Crystal & Method & Interface energy [J m⁻²] \\
\hline
CaAl$_{2}$/AlGaN$_{2}$(0001) contact & ML-r2SCAN & 0.45 \\
PtSi on diamond(110) & ML-r2SCAN & 3.90 \\
WGe$_{2}$/AlGaSb$_{2}$(001) contact & ML-r2SCAN & 1.23 \\
Nb$_{3}$Ir/AlGaN$_{2}$(0001) contact & ML-r2SCAN & 1.06 \\